ML-r2SCAN+rVV10 gives tetragonal Ag$_{2}$MgGeTe$_{4}$ in I$\bar{4}$ a bulk modulus of 44.1 GPa.

ML-r2SCAN+rVV10 gives tetragonal TiAlN$_{2}$ (001) [rock salt (100)]/cubic AuZn (110) (remark: this method failed a lab check) a work of interfacial separation of 2.03 J m-2.

ML-r2SCAN gives triclinic AlNiPt$_{5}$Rh$_{11}$ in P1 a G of 115 GPa.

ML-r2SCAN predicts that CaYAlHfO6 in P-1 has a static dielectric constant of 20.8.